Rough figures, taken from calculations and perturbed at random.

Using approximate r²SCAN, we find that the three-dimensional migration energy for vacancy-assisted diffusion of substitutional Se on Si sites in Si (charge state 0, unpaired electrons: 2) (remark: If the spin changes on the way, to 0 unpaired electrons, the barrier in r2SCAN could be as low as 2.00 eV; If the spin changes on the way, to 0 unpaired electrons, the barrier in HSE06 could be as low as 2.01 eV) is about 2.1 eV.
In the approximate r2SCAN+rVV10 with HSE06 band edges description of the Ba$_{2}$PbO$_{4}$(110)/YPO$_{4}$(100) heterointerface, the conduction band offset E$_{c}$(Ba$_{2}$PbO$_{4}$) − E$_{c}$(YPO$_{4}$) is about -4.06 eV.
For the Zn$_{x}$Mg$_{1-x}$Te (x = 0.4375)–CdS$_{1-x}$Te$_{x}$ (x = 0.6875) heterointerface (substrate: CdS$_{0.3125}$Te$_{0.6875}$(001)), we find the approximate HSE06+SOC valence band offset E$_{v}$(Zn$_{0.4375}$Mg$_{0.5625}$Te) − E$_{v}$(CdS$_{0.3125}$Te$_{0.6875}$) to be about -0.4 eV.
For Bi$_{2}$Te$_{2}$Se/WS$_{2}$ bilayer, approximate r2SCAN+rVV10 with HSE06 band edges gives the conduction band offset E$_{c}$(Bi$_{2}$Te$_{2}$Se) − E$_{c}$(WS$_{2}$) as -0.73 eV.
The approximate r²SCAN functional places the energy at the Al site in the second atomic layer of AlN relative to the main interface site for Be in place of Al or Ga at the interface of AlN on GaN(0001) (2.85×10¹⁴ per cm²) at about 0.2 eV.
The approximate HSE06 value of the energy of segregation to the interface from within InP for Fe in place of Ga or In at the interface of In0.5Ga0.5As on InP(001) (1.43×10¹⁴ per cm²) is -0.02 eV.
The approximate HSE06 value of the E$_{b}$ for E$_{F}$ at midgap (> 0 is attractive) for a defect pair of an interstitial H atom and an O self-interstitial in ZrHfO$_{4}$ (Pc, chemically ordered alloy) is about 0.75 eV.
The ΔG$_{seg}$ (bulk → GB) that approximate r²SCAN assigns to Pb solute in Ta at 700 K is about -0.3 eV.
